Estimated by a model fitted to DFT

Q: What does ML-estimated r2SCAN+rVV10 give for the CoAl(100)/Y₂C₃(110) interface?
A: The work of separation is 3.55 J/m².